Predictions of a model fitted to DFT for known or invented materials:

When orthorhombic Y2Sc4In5 (Pmmm, no. 47) is calculated with ML-r2SCAN meta-GGA, the reflectivity at the dip is 47.8 %.
We ran ML-r2SCAN+rVV10 shifted to the HSE06 gap on rhombohedral Rb5AgAs2 (R-3m, no. 166) and found that its n at 589 nm is 3.27.